ML-r²SCAN+rVV10 gives the C$_8$H$_{12}$NNaO$_{10}$(010) surface in P-1 a surface energy γ of 0.2 J m⁻².

ML-r²SCAN+rVV10 predicts that the Y$_3$CoC$_4$(110) surface in Immm has a surface energy γ of 1.6 J m⁻².